Properties predicted by machine learning for known or invented materials.

ordered CaW₀.₅Mo₀.₅O₄ (#82) (at 300 kelvin) was studied in ML-r2SCAN, where its CV equals 2.4 MJ/(m³ K).
Cs8Ni3O8 (C2/m) was studied in ML-r2SCAN+U, where its density of states effective mass for electrons equals 17 m_e.
Within ML-r2SCAN, Sc2Ni2Ge (Immm) is found to have a g(EF) of 0.59 per eV per atom.
Within ML-r2SCAN, Zn₃In₂Ga (#123) is found to have an imaginary dielectric function ε2(633 nm) of 23.